| Crystal | Symmetry | System | Method | Result |
|---|---|---|---|---|
| Sr2Be5Pb3Se4S6 | P-1 | - | ML-r²SCAN shifted to the HSE06 gap | refractive index at long wavelengths 2.63 |
| PSe | #14 | at a temperature of 300 K | ML-r²SCAN+rVV10 | lattice thermal conductivity in 100 nm grains 0.67 W/(m K) |
| MgS$_{1-x}$Te$_{x}$ (x = 0.0625)–Al$_{0.625}$Ga$_{0.375}$As$_{0.375}$Sb$_{0.625}$ heterointerface, strained to InP (001) | - | - | ML-HSE06+SOC | estimated first layer's gap 3.38 eV |
| Nb$_{6}$MnRu | #160 | - | ML-r2SCAN | interband ε2 (3 eV) 19.3 |
| Mo2In | Cmcm | - | ML-r2SCAN | largest spin moment within a sphere 0.44 μB |
| K$_{2}$RbAsF$_{6}$ | #225 | - | ML-HSE06 | estimated band gap with spin-orbit coupling 5.73 eV |
| Sr$_{5}$Ir | #8 | - | ML-r2SCAN | states at Fermi level 0.65 per eV per atom |